Estimates, from a fitted model

compound | ML-estimated elastic stiffness c_12 [GPa]
Zn10.29Co1.463Fe1.197, 80
Ir0.8Ni0.2, 240
TiB1.6Ga0.4, 75
Ca3NaNbO6, 67
Y0.7Li0.3, 24
V0.19Pt0.81, 200
Si3Mn3Ga2O12 (space group Ia-3d), 110
FCu, 62